Estimates only: a machine-learned model predicted what each named method would give, and no value below is a calculation or measurement. Some random noise has been added.

The ML-DFT-HSE06 functional places the total association energy (energy released when the vacancy and all dopants come together, all species neutral) for a vacancy with four Se on neighbouring lattice sites in Si-I at 10.4 eV.
For the Ni_i defect trapped by the Si3V cluster in α-germanium, the trapping energy (energy released when the neutral cluster binds one more neutral interstitial) at the ML-DFT-HSE06 level of theory is 3.5 eV.
We report the ML-DFT-HSE06 neutral-pair binding energy (positive when the pair is more stable than its separate neutral parts) for the P_Se substitutional defect and the W adatom side by side in 1L WSe2 as 0.4 eV.
Next is a substitutional yttrium dopant complexed with interstitial nickel in Ge, where ML-DFT-HSE06 puts the binding energy E_b for neutral defects (isolated defects minus complex) at about 2.5 eV.
The ML-DFT-r2SCAN number for the best-site segregation energy (interface minus semiconductor interior) of a substitutional B atom at the buried interface of Mo2C-covered Si(110) (remark: an idealized interface) is -0.81 eV.
In the ML-r2SCAN+rVV10 description of Cu(001) deposited over 12.9 atoms/nm² of Zr on Al-ended V2AlC(0001) (remark: this method has passed no lab check, and failed one on pairs that react), the relaxed adhesion energy (work per area to split the interface, minimized over which surface keeps the impurity) is 4.03 J/m^2.
For the Sn-Zr pair (Sn(Si)–Zr(i)) in zinc-blende Si0.5Ge0.5 (ordered alloy structure), the ML-DFT-HSE06 association energy (positive if bound) for neutral pair from neutral constituents is 0.1 eV.
